Rough figures, taken from calculations and perturbed at random.

Approximate r2SCAN+rVV10 puts the work of separation for orthorhombic Ca2Si (100) with a cubic TiC (100) overlayer (remark: this method failed a lab check: work of separation) at 1.2 J/m².
If approximate r²SCAN is used for Ta hopping between interstitial positions in polar orthorhombic hafnium oxide (charge state +5), the resulting upper bound on the migration barrier (within the (0 1 0) plane) is 3.07 eV.
The predicted binding energy (positive if they attract) (between neutral defects) for an O–O defect pair (O(N)–O(N)) in wurtzite aluminum nitride, using approximate HSE06, is about 1.5 eV.
The short answer is that the approximate r²SCAN unrelaxed work of separation for the a-ZrO2–Nb3Co interface (remark: a learned potential made the glass) is about 3.45 J/m².
Question: For Ge in place of Al or Ga at the interface of AlAs on GaAs(001) (1.56×10¹⁴ per cm²), what is the partition energy (inside AlAs less inside GaAs) in approximate r²SCAN? Answer: about 0.05 eV.
Method: approximate HSE06; property: binding energy (positive if they attract) (between neutral defects); structure: a N–vacancy defect pair (N(O)–v(La)) in rhombohedral lanthanum aluminate (remark: the host may rearrange around N_O–v_La(0)); value: about 4.03 eV.
The approximate r²SCAN data give the free energy of segregation to grain boundaries for the Pb impurity in W at T = 650 K as -2.24 eV.
The approximate r²SCAN number for the segregation energy (from the interior of Ge) of an interfacial Be_Ge or Be_Si defect in the Ge/Si(110) heterostructure (0.8×10¹⁴ cm⁻²) is 0.19 eV.
The short answer is that the approximate HSE06 shift of the band offsets (Si0.75Ge0.25 less Si) for carbon substituted for germanium or silicon at the interface of Si0.75Ge0.25 grown on Si(110) (1.19×10¹⁴ cm⁻²) (remark: the alloy is an ordered stand-in) is about 0.0 eV.
For PbO on LaOCl, approximate r2SCAN+rVV10 with HSE06 band edges gives the electron barrier from the lower sheet into the upper as 0.45 eV.
The entry for Be_Al or Be_Ga at the Al0.5Ga0.5As/GaAs(001) interface (1.56×10¹⁴ cm⁻²) records the approximate HSE06 energy relative to the main interface site (in place of Ga, in the fourth atomic layer of GaAs) as 0.04 eV.
If approximate r²SCAN is used for the Au impurity in Ti at T = 850 K, the resulting segregation energy at the deepest site is about -0.1 eV.
Approximate r²SCAN migration barrier (in all three dimensions) for Co hopping between interstitial positions in zinc-blende gallium phosphide (charge state 0, unpaired electrons: 1) (remark: The search reached its limit of time before it had tried every likely hop, so a lower path is likelier than usual): about 0.3 eV.
Note that the approximate r2SCAN+rVV10 with HSE06 band edges electron barrier from the lower sheet into the upper for CH on BiOCl is about 3.8 eV.
Note on a Σ13(320) GB in Cu containing an interstitial S impurity in cavity 1: segregation energy per defect with approximate r²SCAN is about -1.12 eV.
The approximate r²SCAN prediction for the energy relative to the main interface site (in place of As, in the interior of GaAs) of Se in place of As at the interface of Al0.25Ga0.75As on GaAs(001) (1.56×10¹⁴ per cm²) is 0.0 eV.
For the metastable transition level above valence band (-1/-2) of a Si–vacancy defect pair (Si(In)–v(In)) in bixbyite indium oxide (Ia-3), approximate HSE06 yields 1.62 eV.
